Estimated by a model fitted to DFT

Q: What does ML-predicted r²SCAN give for V_Te-mediated N_Te diffusion in CdTe [No. 216] (zinc-blende, singly negative)?
A: The migration barrier is 1.85 eV.

Task: estimate the surrogate r²SCAN result for migration of the nickel interstitial in WSe₂ [No. 194] (bulk 2H, doubly positive).
Answer: migration barrier 1.17 eV

Task: estimate the ML-r²SCAN result for migration of the tungsten interstitial in SnO [No. 129] (tetragonal, net charge 0).
Answer: migration barrier 1.33 eV

Q: What does estimated r²SCAN give for Cr migration by the interstitial mechanism in SiC [F-43m] (3C, charge +3)?
A: The migration barrier is 2.88 eV.

Task: estimate the estimated HSE06 result for V_Zn-mediated W_Zn diffusion in ZnTe [No. 216] (zinc-blende, singly negative).
Answer: migration barrier 1.85 eV

Q: What does surrogate r²SCAN give for Ti migration by the vacancy mechanism in YOF [R-3m] (rhombohedral, on Y's site, paired with a vacancy of Y, charge -2)?
A: The migration barrier is 3.1 eV.

Task: estimate the estimated r²SCAN result for migration of the vanadium interstitial in TiO₂ [No. 136] (rutile, triply positive).
Answer: migration barrier 1.03 eV

Task: estimate the ML-estimated HSE06 result for migration of the arsenic interstitial in GeO₂ [No. 136] (rutile, triply positive).
Answer: migration barrier 1.77 eV

Q: What does ML-predicted HSE06 give for P migration by the interstitial mechanism in Ga2O3 [C2/m] (β-phase, charge -1)?
A: The migration barrier is 1.04 eV.

Q: What does ML-r²SCAN give for Pd migration by the vacancy mechanism in CoSi2 [Fm-3m] (fluorite-type, on Si's site, paired with a vacancy of Si)?
A: The migration barrier is 1.74 eV.

Q: What does ML-estimated HSE06 give for Ta migration by the vacancy mechanism in BAs [F-43m] (zinc-blende, on B's site, paired with a vacancy of B, charge +1)?
A: The migration barrier is 3.95 eV.

Q: What does surrogate r²SCAN give for migration of the tungsten interstitial in InP [No. 216] (zinc-blende, net charge +4)?
A: The migration barrier is 1.85 eV.

Q: What does surrogate r²SCAN give for Sn migration by the interstitial mechanism in YF3 [Pnma] (orthorhombic, charge 0)?
A: The migration barrier is 0.7 eV.

Task: estimate the surrogate r²SCAN result for W migration by the interstitial mechanism in GaAs [F-43m] (zinc-blende, charge +2).
Answer: migration barrier 1.34 eV

Q: What does surrogate r²SCAN give for V_S-mediated As_S diffusion in ZnS [No. 216] (zinc-blende, singly negative)?
A: The migration barrier is 2.68 eV.

Task: estimate the ML-HSE06 result for Sc migration by the interstitial mechanism in AlN [P63mc] (wurtzite, charge +1).
Answer: migration barrier 1.81 eV

Task: estimate the surrogate HSE06 result for V_O-mediated Cl_O diffusion in ZrSiO₄ [No. 141] (zircon-type, singly positive).
Answer: migration barrier 4.36 eV

Task: estimate the ML-estimated HSE06 result for migration of the vanadium interstitial in ordered Si₀.₅Ge₀.₅ [No. 216] (ordered zinc-blende, triply positive).
Answer: migration barrier 1.31 eV

Task: estimate the surrogate r²SCAN result for migration of the cadmium interstitial in Si [No. 227] (diamond-cubic, doubly positive).
Answer: migration barrier 0.48 eV

Q: What does ML-r²SCAN give for V_O-mediated S_O diffusion in BeO [No. 186] (wurtzite, doubly positive)?
A: The migration barrier is 3.4 eV.

Task: estimate the ML-predicted HSE06 result for migration of the lanthanum interstitial in GaP [No. 216] (zinc-blende, triply positive).
Answer: migration barrier 1.55 eV

Task: estimate the ML-predicted r²SCAN result for V_O-mediated P_O diffusion in HfO₂ [No. 29] (polar orthorhombic, singly positive).
Answer: migration barrier 1.65 eV

Q: What does surrogate r²SCAN give for V_Zr-mediated In_Zr diffusion in ZrO₂ [No. 137] (tetragonal, net charge -5)?
A: The migration barrier is 2.68 eV.

Q: What does estimated r²SCAN give for migration of the tantalum interstitial in InGaZnO₄ [No. 10] (ordered crystalline, doubly positive)?
A: The migration barrier is 1.16 eV.